{"formula": "Ba2HfS4 (001) [I4/mmm] on top of ScAlO3 (110) [Pnma]", "xc": "ML-r2SCAN+rVV10", "remark": "this method failed a lab check", "work of separation [J/m²]": 1.0}
{"formula": "Cu (111) [Fm-3m] on top of Cs2PtCl6 (111) [Fm-3m]", "xc": "ML-r2SCAN+rVV10", "remark": "this method failed a lab check", "work of separation [J/m²]": 0.6}
{"formula": "AlP (111)B [F-43m] on top of LaSF (001) [P4/nmm]", "xc": "ML-r2SCAN+rVV10", "remark": "this method failed a lab check", "work of separation [J/m²]": 1.0}
{"formula": "Ir2P (100) [Fm-3m] on top of Mo3Si (100) [Pm-3n]", "xc": "ML-r2SCAN+rVV10", "remark": "this method failed a lab check", "work of separation [J/m²]": 5.8}
{"formula": "P4/mmm MnIr(112) on Pnma NbGe2(001)", "xc": "ML-r2SCAN+rVV10", "remark": "this method failed a lab check", "work of separation [J/m²]": 4.0}
{"formula": "Ni (110) [Fm-3m] on top of InGaAs2 (100) [P-4m2] [zincblende (110)]", "xc": "ML-r2SCAN+rVV10", "remark": "this method failed a lab check", "work of separation [J/m²]": 2.8}
{"formula": "P63/mmc Nd(0001) on P63/mmc Ti2GaC(0001)", "xc": "ML-r2SCAN+rVV10", "remark": "this method failed a lab check", "work of separation [J/m²]": 3.0}
{"formula": "MgO (100) [Fm-3m] on top of InN (10-10) [P63mc]", "xc": "ML-r2SCAN+rVV10", "remark": "this method failed a lab check", "work of separation [J/m²]": 0.8}